Machine-learning estimates for real and hypothetical materials.

ML-DFT-r2SCAN predicts that YMg2GaSn (space group P4/mmm, no. 123) has a C12 of 39 GPa. ML-DFT-r2SCAN predicts that Sr3TeO6 (space group R-3, no. 148) has a C12 of 72 GPa. ML-DFT-r2SCAN gives Sc2CaAu4Al3 (space group P-4m2) a C12 of 73 GPa. ML-DFT-r2SCAN predicts that AgScO2 (space group P63/mmc) has a C12 of 73 GPa. ML-DFT-r2SCAN predicts that Al9Cr2NiPt4Au8 (space group C2/m) has a C12 of 125 GPa. ML-DFT-r2SCAN gives As4Se3S3 (space group Pmc2_1, no. 26) a C12 of 25 GPa. ML-DFT-r2SCAN gives CsPt2S3 (space group P-3m1, no. 164) a C12 of 34 GPa. ML-r2SCAN+rVV10 predicts that C9H6FNO3P (space group P-1, no. 2) has a C12 of 10 GPa. ML-DFT-r2SCAN predicts that Al2V14Ga2Mo (space group P312, no. 149) has a C12 of 129 GPa. ML-DFT-r2SCAN gives Ca3Cu4In2 (space group C2/m, no. 12) a C12 of 40 GPa. ML-r2SCAN+U gives BeNiPb2F12 (space group P2_1/c, no. 14) a C12 of 18 GPa. ML-DFT-r2SCAN predicts that Gd6TeO12 (space group P1, no. 1) has a C12 of 110 GPa.